Estimated by a model fitted to DFT

Compound & Symmetry & System & Theory & Remark & Result \\
\hline
wurtzite GaN & P63mc & substitutional Al on the Ga sublattice paired with I at a N site & ML-estimated HSE06 & shallow levels aren't counted & transition level above valence band (+2/0) 2.87 eV \\
corundum (Al2O3) & - & Mn occupying one Al site in the first coordination shell of a single Cl atom replacing O & surrogate HSE06 & shallow levels aren't counted & position of the +2/+1 level above the VBM 1.69 eV \\
bixbyite In2O3 & Ia-3 & Se substituting for O in the first coordination shell of the Hf-on-In substitution & estimated HSE06 & - & binding energy (Fermi level at the conduction band's bottom) -0.17 eV \\
monoclinic HfO2 & P21/c & As in place of one Hf atom next to Be substituting for Hf & ML-estimated HSE06 & - & binding energy (attraction positive) for As_Hf(+1) + Be_Hf(-2) → As_Hf–Be_Hf(-1) 0.97 eV \\